Rough figures, taken from calculations and perturbed at random

At the approximate HSE06 level, the interstitial He atom in the 0 charge state in SiC [F-43m] (3C) shows an activation energy for migration (in all three dimensions) of 1.54 eV.